Estimated by a model fitted to DFT

crystal  symmetry  system  functional  result
monoclinic zirconia  -  defect pair of a Cl substitutional on O and a C interstitial defect (Cl_{O}–C_{i})  ML-predicted hybrid DFT (HSE06)  pairing energy (Cl_{O}^{•} + C_{i}′′ → (Cl_{O}-C_{i})′, isolated defects minus complex) 0.79 eV
quartz (silica)  P3221  defect pair of a C interstitial defect and a Li interstitial defect (C_{i}–Li_{i})  ML-hybrid DFT (HSE06)  pairing energy (neutral defects, isolated defects minus complex) 3.95 eV
gallium nitride  -  defect pair of a Lu substitutional on Ga and a Mg substitutional on Ga (Lu_{Ga}–Mg_{Ga})  ML-estimated hybrid DFT (HSE06)  pairing energy (Lu_{Ga}^{×} + Mg_{Ga}^{×} → (Lu_{Ga}-Mg_{Ga})^{×}, isolated defects minus complex) 0.09 eV
gallium arsenide  -  defect pair of a Sc substitutional on Ga and a Si substitutional on As (Sc_{Ga}–Si_{As})  ML-hybrid DFT (HSE06)  pairing energy (Sc_{Ga}^{×} + Si_{As}′ → (Sc_{Ga}-Si_{As})′, isolated defects minus complex) -0.11 eV
corundum (alumina)  -  defect pair of a Si substitutional on Al and a Sn substitutional on Al (Si_{Al}–Sn_{Al})  ML-estimated hybrid DFT (HSE06)  pairing energy (E_F at the CBM, isolated defects minus complex) 0.44 eV
aluminum nitride  -  defect pair of a Si substitutional on Al and a Sn substitutional on Al (Si_{Al}–Sn_{Al})  estimated hybrid DFT (HSE06)  pairing energy (neutral defects, isolated defects minus complex) 2.07 eV
monoclinic HfO2  P21/c  La on Hf's site next to interstitial F  ML-predicted hybrid DFT (HSE06)  pairing energy (La_{Hf}^{×} + F_{i}^{×} → (La_{Hf}-F_{i})^{×}, isolated defects minus complex) 1.79 eV
silicon  -  defect pair of a substitutional S atom and a F interstitial defect (S_{Si}–F_{i})  ML-estimated hybrid DFT (HSE06)  pairing energy (neutral defects, isolated defects minus complex) 1.86 eV
β-gallium oxide  C2/m  defect pair of a Zr substitutional on Ga and a Li interstitial defect (Zr_{Ga}–Li_{i})  ML-hybrid DFT (HSE06)  pairing energy (neutral defects, isolated defects minus complex) -0.39 eV
bixbyite In2O3  Ia-3  interstitial Co next to interstitial Ni  surrogate hybrid DFT (HSE06)  pairing energy (Co_{i}^{••} + Ni_{i}^{••} → (Co_{i}-Ni_{i})^{••••}, isolated defects minus complex) -1.31 eV
diamond-cubic Ge  Fd-3m  B on Ge's site next to Zn on Ge's site  surrogate hybrid DFT (HSE06)  pairing energy (neutral defects, isolated defects minus complex) -0.6 eV
4H-silicon carbide  -  defect pair of a Na substitutional on C and a C self-interstitial (Na_{C}–C_{i})  ML-hybrid DFT (HSE06)  pairing energy (Na_{C}^{×} + C_{i}^{•} → (Na_{C}-C_{i})^{•}, isolated defects minus complex) 3.82 eV
HfSiO4  I41/amd  As on Si's site next to B on Hf's site  ML-predicted hybrid DFT (HSE06)  pairing energy (As_{Si}^{•} + B_{Hf}^{×} → (As_{Si}-B_{Hf})^{•}, isolated defects minus complex) 0.54 eV
rutile germanium dioxide  -  defect pair of a Si substitutional on Ge and a Na interstitial defect (Si_{Ge}–Na_{i})  surrogate hybrid DFT (HSE06)  pairing energy (neutral defects, isolated defects minus complex) 0.09 eV
2H-tungsten diselenide  P63/mmc  defect pair of an Al substitutional on W and a Mg substitutional on W (Al_{W}–Mg_{W})  ML-estimated hybrid DFT (HSE06)  pairing energy (neutral defects, isolated defects minus complex) 1.01 eV
cubic yttrium oxide  -  defect pair of a Fe substitutional on Y and an Y-on-O antisite defect (Fe_{Y}–Y_{O})  ML-hybrid DFT (HSE06)  pairing energy (Fe_{Y}′ + Y_{O}^{•} → (Fe_{Y}-Y_{O})^{×}, isolated defects minus complex) 2.83 eV